Note: every value here is a machine-learned estimate of the named method's result; none was calculated or measured. Some random noise has been added.

System: one Sn atom in place of a host Si atom at the junction of RhGe and Si(001) (remark: an idealized interface); functional: estimated r²SCAN; best-site segregation energy: 0.2 eV.
The predicted segregation energy (best interface site versus semiconductor bulk, negative values favour pile-up) for Te on the Si sublattice at the buried interface of EuSi₂ (ThSi2 type)-covered Si(110) (remark: an idealized interface), using estimated r²SCAN, is -3.0 eV.
The estimated r²SCAN interfacial segregation energy (energy at the preferred interface site, taking the semiconductor interior as zero) for the Na interstitial in the interfacial region of Au/Ge(110) (remark: an idealized interface) is -1.3 eV.
Our estimated r²SCAN estimate of the interface segregation energy (lowest-energy interface site minus semiconductor bulk site) for Al at an interstitial site located at the Si(001)/Ni₃Sn₄ boundary (remark: an idealized interface) is -2.00 eV.
For RhGe on Si(001) with the C-on-Si substitution at the interface (remark: an idealized interface), we find the estimated r²SCAN segregation energy (energy change on moving the dopant from inside the semiconductor to its most stable interface site) to be -0.6 eV.
The segregation energy (energy change on moving the dopant from inside the semiconductor to its most stable interface site) obtained with estimated r²SCAN for Zn on a host lattice site placed at the NbGe₂ (CrSi2 type)-on-Si(110) interface (remark: an idealized interface) is about -1.8 eV.
Within estimated r²SCAN, the bulk-to-interface segregation energy for an interstitial Au atom at the boundary between Si(111) and a film of W₅Si₃ (W5Si3 type) (remark: an idealized interface) comes to -2.0 eV.
System: a single B atom replacing Ge at the interface of VSi₂ on Ge(001) (remark: an idealized interface); functional: estimated r²SCAN; interface segregation energy (lowest-energy interface site minus semiconductor bulk site): 0.2 eV.
If estimated r²SCAN is used for interstitial Zn at the interface of GdSi on SiGe(110) (remark: an idealized interface), the resulting segregation energy per dopant atom is -3.2 eV.
The estimated r²SCAN result for the bulk-to-interface segregation energy of a substitutional C atom at the interface of Si(111) with an overlayer of LaRh₃ (relaxed from COD 1539391) (remark: an idealized interface) is about -1.06 eV.
Next is an interface between YAs (rock salt) and SiGe(001) containing Li at an interstitial site (remark: an idealized interface), where estimated r²SCAN puts the segregation energy (minimum dopant energy over interface sites minus its energy within the semiconductor) at -0.6 eV.
For the best-site segregation energy of the TiSi/SiGe(110) interface with a single Be atom replacing Si (remark: an idealized interface), estimated r²SCAN yields -1.3 eV.
Method: estimated r²SCAN; property: segregation energy (negative when the best interface site is more stable than a site inside the semiconductor); structure: the a-Zr₀.₉Al₀.₁O₁.₉₅/Si(001) interface with the P-on-Si substitution (remark: an idealized interface; a learned potential made the glass); value: -0.8 eV.
This section concerns a substitutional In atom at the a-ScTaO₄/SiGe(001) interface (remark: an idealized interface; a learned potential made the glass), whose segregation energy per dopant atom in estimated r²SCAN is -0.44 eV.
Checked the estimated r²SCAN bulk-to-interface segregation energy for the Cl_i defect sitting between the VSi₂ film and the Si(110) surface (remark: an idealized interface) and got -3.19 eV.
Note on the O_i defect at the Si(111) face beneath a layer of TiAl₂ (relaxed from COD 1528043) (remark: an idealized interface): interfacial segregation energy (energy at the preferred interface site, taking the semiconductor interior as zero) with estimated r²SCAN is about 0.01 eV.
Estimated r²SCAN | Se substituting for Si placed at the a-Hf₀.₅Zr₀.₅O₁.₄₅N₀.₃₆-on-Si(001) interface (remark: an idealized interface; a learned potential made the glass) | segregation energy per dopant atom | -1.40 eV
If estimated r²SCAN is used for In substituting for Ge at the interface that Ge(001) forms with Ti₅Si₃ (remark: an idealized interface), the resulting interfacial segregation energy (energy at the preferred interface site, taking the semiconductor interior as zero) is about -1.1 eV.
